Machine-learning estimates, not calculations

Compound	Functional	Remark	Work of separation [J/m2]
Cu3Au(100)/Ba2In2O5(100) interface	ML-r²SCAN+rVV10	this method failed a lab check: work of separation	2
Lu(10-11)/Rb2PtCl6(111) interface	ML-r²SCAN+rVV10	this method failed a lab check: work of separation	2.65
Tc(0001)/Y5Ge3(0001) interface	ML-r²SCAN+rVV10	-	3.2
CaAl4O7(100)/SrMnO3(111) interface	ML-r²SCAN+rVV10	-	1.86
Tm(10-11)/Hf(10-10) interface	ML-r²SCAN+rVV10	-	2.95
PtGe2(101)/Y4C5(010) interface	ML-r²SCAN+rVV10	-	2.48
Ra(110)/FeNi3(100) interface	ML-r²SCAN+rVV10	-	1.96
P63/mmc Ti3SiC2(0001) on I4/mmm OsAl2(101)	ML-r²SCAN+rVV10	this method failed a lab check: work of separation	3.83
Mo5Si3(100)/PtS(001) interface	ML-r²SCAN+rVV10	this method failed a lab check: work of separation	2.81
Be(0001) on ZrO2-ended BaZrO3(001) (cubic perovskite structure)	ML-r²SCAN+rVV10	this method failed a lab check: a work of adhesion's change between two substrates	0.94
LiYF4(112) (scheelite type)–Ru(0001) interface	ML-r²SCAN+rVV10	this method failed a lab check: a work of adhesion's change between two substrates	0.63
RbTbSe2(10-14)/Na2Se(111) interface	ML-r²SCAN+rVV10	-	0.44
Al(110)/LaRhO3(001) interface	ML-r²SCAN+rVV10	this method failed a lab check: work of separation	3.61
Ni3B(010)/Nb3S4(11-20) interface	ML-r²SCAN+rVV10	-	2.54
AgInSe2(101)/ZnF2(110) interface	ML-r²SCAN+rVV10	-	0.66
Os(10-10)/K2Pt(111) interface	ML-r²SCAN+rVV10	this method failed a lab check: work of separation	1.8